These calculated values have been blurred a little, so none is exact

tetragonal SrTiO₃ [I4/mcm], (Sc_Ti + Sc_Ti) complex by approximate HSE06 hybrid DFT (remark: sensitive to the host's soft mode; the perfect host can distort, which the reference lacks) → binding energy Eb for Sc_Ti (q = -1) + Sc_Ti (q = -1) + 2 h⁺ -> (Sc_Ti–Sc_Ti) (q = 0) (> 0 is attractive) 0.14 eV
HfZrO4 [Pc], La on Hf's site next to W on Hf's site, an ordered alloy by approximate HSE06 hybrid DFT (remark: some electrons of La_Hf–W_Hf(-5) may be the host's own; La_Hf–W_Hf(-5) may not be converged; some electrons of W_Hf(-4) may be the host's own) → binding energy Eb for La_Hf (q = -1) + W_Hf (q = -4) -> (La_Hf–W_Hf) (q = -5) (> 0 is attractive) 0.13 eV
2H-MoS₂ [P6₃/mmc], (O_S + O_S) complex by approximate HSE06 hybrid DFT → binding energy Eb for neutral pair from neutral constituents (> 0 is attractive) 0.02 eV
diamond cubic Si [Fd-3m], Au on Si's site next to Ge on Si's site by approximate HSE06 hybrid DFT → binding energy Eb for Au_Si (q = -1) + Ge_Si (q = 0) -> (Au_Si–Ge_Si) (q = -1) (> 0 is attractive) -0.08 eV
monoclinic HfO2 [P21/c], Sr on Hf's site next to W on Hf's site by approximate HSE06 hybrid DFT → binding energy Eb for Sr_Hf (q = -2) + W_Hf (q = 0) -> (Sr_Hf–W_Hf) (q = -2) (> 0 is attractive) -0.26 eV
beta-Ga₂O₃, (Li_Ga + Va_O) complex by approximate HSE06 hybrid DFT → binding energy Eb for Li_Ga (q = -1) + Va_O (q = +2) -> (Li_Ga–Va_O) (q = +1) (> 0 is attractive) 1.7 eV
alpha-Al₂O₃ [R3̄c], (Zn_Al + Va_Al) complex by approximate HSE06 hybrid DFT (remark: Zn_Al–v_Al(+1) can rearrange into a lower defect; Zn_Al–v_Al can rearrange into a lower defect; the host may rearrange around v_Al(+1); v_Al can rearrange into a lower defect) → binding energy Eb for Zn_Al (q = 0) + Va_Al (q = +1) -> (Zn_Al–Va_Al) (q = +1) (> 0 is attractive) -0.06 eV
sinoite (Si₂N₂O), (O_N + O_N) complex by approximate HSE06 hybrid DFT → binding energy Eb for O_N (q = +1) + O_N (q = +1) -> (O_N–O_N) (q = +2) (> 0 is attractive) -0.7 eV
wurtzite GaN, (Ge_Ga + Hᵢ) complex by approximate HSE06 hybrid DFT → binding energy Eb for Fermi level in the middle of the gap (> 0 is attractive) -0.4 eV
beta-Si3N4 [P63/m], Si on N's site next to a vacancy of N by approximate HSE06 hybrid DFT → binding energy Eb for Si_N (q = +1) + Va_N (q = 0) -> (Si_N–Va_N) (q = +1) (> 0 is attractive) 1.27 eV
m-ZrO₂, (N_O + N_O) complex by approximate HSE06 hybrid DFT → binding energy Eb for N_O (q = +2) + N_O (q = +2) -> (N_O–N_O) (q = +4) (> 0 is attractive) 2.99 eV
alpha-quartz SiO₂, (F_O + P_Si) complex by approximate HSE06 hybrid DFT (remark: F_O–P_Si(+2) may not be converged) → binding energy Eb for F_O (q = +1) + P_Si (q = +1) -> (F_O–P_Si) (q = +2) (> 0 is attractive) -1.05 eV
3C-SiC [F-43m], Al on Si's site next to Al on Si's site by approximate HSE06 hybrid DFT → binding energy Eb for Fermi level at the conduction band minimum (> 0 is attractive) -0.54 eV
InGaZnO₄ [P2/m], (Si_Ga + Sn_In) complex, an ordered alloy by approximate HSE06 hybrid DFT → binding energy Eb for neutral pair from neutral constituents (> 0 is attractive) -0.2 eV
bixbyite In₂O₃, (Fᵢ + Hᵢ) complex by approximate HSE06 hybrid DFT (remark: F_i can rearrange into a lower defect) → binding energy Eb for Fᵢ (q = 0) + Hᵢ (q = +1) -> (Fᵢ–Hᵢ) (q = +1) (> 0 is attractive) -0.06 eV
cubic InP [F4̄3m], (O_P + Va_P) complex by approximate HSE06 hybrid DFT (remark: the host may rearrange around O_P–v_P(+2)) → binding energy Eb for O_P (q = +1) + Va_P (q = +1) -> (O_P–Va_P) (q = +2) (> 0 is attractive) 0.65 eV
c-BN, (Mg_B + Hᵢ) complex by approximate HSE06 hybrid DFT → binding energy Eb for neutral pair from neutral constituents (> 0 is attractive) 5.02 eV
zinc-blende GaAs, (Si_As + Sn_Ga) complex by approximate HSE06 hybrid DFT → binding energy Eb for Fermi level at the valence band maximum (> 0 is attractive) 0.75 eV
wurtzite AlN [P63mc], Zr on Al's site next to a vacancy of N by approximate HSE06 hybrid DFT → binding energy Eb for Fermi level at the conduction band minimum (> 0 is attractive) 3.39 eV
wurtzite BeO, (Hᵢ + Hᵢ) complex by approximate HSE06 hybrid DFT → binding energy Eb for Hᵢ (q = -1) + Hᵢ (q = +1) -> (Hᵢ–Hᵢ) (q = 0) (> 0 is attractive) 2.53 eV
wurtzite ZnO, (In_Zn + Li_Zn) complex by approximate HSE06 hybrid DFT (remark: a level of Li_Zn(0) may be missing; Li_Zn probably holds its hole too weakly here) → binding energy Eb for neutral pair from neutral constituents (> 0 is attractive) 2.77 eV
bixbyite Y₂O₃, (F_O + Zr_Y) complex by approximate HSE06 hybrid DFT → binding energy Eb for F_O (q = -1) + Zr_Y (q = 0) -> (F_O–Zr_Y) (q = -1) (> 0 is attractive) 0.37 eV
zinc-blende AlAs [F4̄3m], (Be_Al + Be_Al) complex by approximate HSE06 hybrid DFT → binding energy Eb for Fermi level at the conduction band minimum (> 0 is attractive) -0.36 eV
argutite (GeO₂), (Ga_Ge + Sb_Ge) complex by approximate HSE06 hybrid DFT → binding energy Eb for Fermi level in the middle of the gap (> 0 is attractive) 0.35 eV
MgO [Fm3̄m], (Li_Mg + Na_Mg) complex by approximate HSE06 hybrid DFT → binding energy Eb for neutral pair from neutral constituents (> 0 is attractive) 0.74 eV
cassiterite (SnO₂), (Al_Sn + In_Sn) complex by approximate HSE06 hybrid DFT → binding energy Eb for Al_Sn (q = 0) + In_Sn (q = -1) -> (Al_Sn–In_Sn) (q = -1) (> 0 is attractive) 0.67 eV
Ge-I, (N_Ge + Hᵢ) complex by approximate HSE06 hybrid DFT (remark: N_Ge–H_i(-1) may not be converged) → binding energy Eb for Fermi level at the conduction band minimum (> 0 is attractive) 1.68 eV
zinc-blende GaSb [F4̄3m], (Zn_Ga + Va_Sb) complex by approximate HSE06 hybrid DFT (remark: v_Sb can rearrange into a lower defect) → binding energy Eb for Zn_Ga (q = -1) + Va_Sb (q = +1) -> (Zn_Ga–Va_Sb) (q = 0) (> 0 is attractive) 0.35 eV
diamond (C), (As_C + Cᵢ) complex by approximate HSE06 hybrid DFT → binding energy Eb for As_C (q = +1) + Cᵢ (q = -1) -> (As_C–Cᵢ) (q = 0) (> 0 is attractive) 4.18 eV
zinc-blende Si₀.₅Ge₀.₅ [F4̄3m], (B_Si + Sn_Ge) complex, an ordered alloy by approximate HSE06 hybrid DFT (remark: B_Si–Sn_Ge(-1) can rearrange into a lower defect; B_Si(-1) can rearrange into a lower defect; Sn_Ge(0) can rearrange into a lower defect) → binding energy Eb for neutral pair from neutral constituents (> 0 is attractive) 0.26 eV